Properties predicted by machine learning for known or invented materials (not simulated directly)

ML-r²SCAN+rVV10 with HSE06 band edges gives the hexagonal Cr2AlC(0001)/tetragonal ZrO2(100) contact (remark: this method failed a lab check) an electron barrier height of 1.3 eV. ML-r²SCAN+rVV10 with HSE06 band edges gives C2/m Sr2Ru3O10(110) on P63/mmc BaAgP(0001) (remark: this method failed a lab check) an electron barrier height of 1.0 eV. ML-r²SCAN+rVV10 with HSE06 band edges predicts that Pm-3m AuZn(111) on P21/m In6S7(100) (remark: this method failed a lab check) has an electron barrier height of 0.3 eV. ML-r²SCAN+rVV10 with HSE06 band edges gives the CrB-type TaB(001)/cubic BAs(110) contact (remark: this method failed a lab check) an electron barrier height of 1.3 eV. ML-r²SCAN+rVV10 with HSE06 band edges gives the CrB-type TaB(010)/trigonal CaZn2P2(0001) contact (remark: this method failed a lab check) an electron barrier height of 0.6 eV. ML-r²SCAN+rVV10 with HSE06 band edges gives the cubic LaMg(110)/cubic OsSi(100) contact (remark: this method failed a lab check) an electron barrier height of 0.7 eV. ML-r²SCAN+rVV10 with HSE06 band edges predicts that the hexagonal C(0001)/rhombohedral GeTe(11-20) contact (remark: this method failed a lab check) has an electron barrier height of 0.5 eV. ML-r²SCAN+rVV10 with HSE06 band edges gives the tetragonal CoPt(001)/pyrochlore La2Zr2O7(110) contact (remark: this method failed a lab check) an electron barrier height of 1.8 eV. ML-r²SCAN+rVV10 with HSE06 band edges gives I4/m Ti5Te4(110) on P21/c TaON(100) (remark: this method failed a lab check) an electron barrier height of 0.3 eV. ML-r²SCAN+rVV10 with HSE06 band edges predicts that the hexagonal Zn(0001)/tetragonal Ca2ZnN2(001) contact (remark: this method failed a lab check) has an electron barrier height of 0.7 eV. ML-r²SCAN+rVV10 with HSE06 band edges gives the monoclinic TaSb2(001)/orthorhombic RuGa2(010) contact (remark: this method failed a lab check) an electron barrier height of 0.8 eV. ML-r²SCAN+rVV10 with HSE06 band edges predicts that the cubic TiW(100) [bcc (100)]/tetragonal Cu2ZnSiTe4(001) contact (remark: this method failed a lab check) has an electron barrier height of 0.6 eV. ML-r²SCAN+rVV10 with HSE06 band edges gives Fm-3m TbAs(100) on P42/mnm MgF2(110) (remark: this method failed a lab check; 4f levels left out) an electron barrier height of 2.3 eV. ML-r²SCAN+rVV10 with HSE06 band edges gives the cubic TiIr3(100)/tetragonal SrHBr(001) contact (remark: this method failed a lab check) an electron barrier height of 1.9 eV. ML-r²SCAN+rVV10 with HSE06 band edges gives P4/nmm Ta2Se(001) on 4H SiC(0001)A (remark: this method failed a lab check) an electron barrier height of 1.4 eV. ML-r²SCAN+rVV10 with HSE06 band edges gives the perovskite Ti3AlC(100)/LiGeI3(11-20) (R3m) contact (remark: this method failed a lab check) an electron barrier height of 0.8 eV. ML-r²SCAN+rVV10 with HSE06 band edges predicts that the tetragonal NbAs(001)/defect chalcopyrite ZnIn2Se4(100) contact (remark: this method failed a lab check) has an electron barrier height of 0.7 eV. ML-r²SCAN+rVV10 with HSE06 band edges gives Fm-3m LaTe(100) on P42/mnm MgF2(101), fit 2 (remark: this method failed a lab check) an electron barrier height of 1.7 eV. ML-r²SCAN+rVV10 with HSE06 band edges predicts that Fm-3m Al(100) on P4/nmm PrOCl(001) (remark: this method failed a lab check; 4f levels left out) has an electron barrier height of 2.1 eV. ML-r²SCAN+rVV10 with HSE06 band edges predicts that the hexagonal Ti5Si3(10-10)/hexagonal BN(0001) contact (remark: this method failed a lab check) has an electron barrier height of 1.7 eV. ML-r²SCAN+rVV10 with HSE06 band edges gives the hexagonal AuSn(10-11)/tetragonal Ca4As2O(101) contact, fit 3 (remark: this method failed a lab check) an electron barrier height of 1.1 eV. ML-r²SCAN+rVV10 with HSE06 band edges gives the orthorhombic W2C(010)/monoclinic ZrO2(110) contact (remark: this method failed a lab check) an electron barrier height of 1.2 eV. ML-r²SCAN+rVV10 with HSE06 band edges predicts that the hexagonal Mg(0001)/δ-UO3(110) contact, fit 2 (remark: this method failed a lab check) has an electron barrier height of 0.4 eV. ML-r²SCAN+rVV10 with HSE06 band edges predicts that the rhombohedral Ti5Al2C3(0001)/trigonal Rb2PtC2(10-10) contact (remark: this method failed a lab check) has an electron barrier height of 1.2 eV. ML-r²SCAN+rVV10 with HSE06 band edges predicts that the rock-salt ErAs(100)/monoclinic SrBi2O4(100) contact (remark: this method failed a lab check; 4f levels left out) has an electron barrier height of 0.8 eV. ML-r²SCAN+rVV10 with HSE06 band edges predicts that the tetragonal SrGa4(112)/tetragonal K2UO4(001) contact (remark: this method failed a lab check) has an electron barrier height of 0.8 eV. ML-r²SCAN+rVV10 with HSE06 band edges gives the cubic ScS(100)/tetragonal BiOI(001) contact (remark: this method failed a lab check) an electron barrier height of -0.7 eV. ML-r²SCAN+rVV10 with HSE06 band edges predicts that Fm-3m Rh(100) on F-43m BeTe(110) (remark: this method failed a lab check) has an electron barrier height of 1.4 eV. ML-r²SCAN+rVV10 with HSE06 band edges gives the hcp Lu(0001)/trigonal SnS2(0001) contact (remark: this method failed a lab check) an electron barrier height of 0.7 eV. ML-r²SCAN+rVV10 with HSE06 band edges predicts that the L21 Co2FeAl(110)/cubic RuS2(100) contact (remark: this method failed a lab check) has an electron barrier height of 0.1 eV. ML-r²SCAN+rVV10 with HSE06 band edges predicts that the tetragonal CuAu(101)/cubic Si(111) contact (remark: this method failed a lab check) has an electron barrier height of 0.7 eV. ML-r²SCAN+rVV10 with HSE06 band edges predicts that the cubic La(100)/trigonal SrMg2As2(10-11) contact (remark: this method failed a lab check) has an electron barrier height of 0.3 eV.